Compound & Space group & Functional & Elastic shear modulus [GPa] \\
\hline
ordered Ba0.5Sr3.5YSe5 & I4/mmm, no. 139 & ML-r2SCAN+rVV10 & 33.4 \\
Na5NbO5 & C2/m, no. 12 & ML-r²SCAN & 41.1 \\
Ni2TiIn & Pmma, no. 51 & ML-r²SCAN & 49.0 \\
MgInO2 & Pmmn, no. 59 & ML-r2SCAN+U & 58 \\